ML-r²SCAN gives Ti2Mn3Al3Cu14 [R-3m] a bulk modulus of 136 GPa.
ML-r²SCAN+rVV10 gives RbK2OBr [P4/mmm] a CBM effective mass of 0.4 m_e.